Machine-learning estimates, not calculations

AlN, pair made of a substitutional Zr impurity at the Al site and interstitial O (Zr_{Al}–O_{i}) / surrogate HSE06 (remark: shallow levels aren't counted) / (+/-) CTL above the VBM: 2.4 eV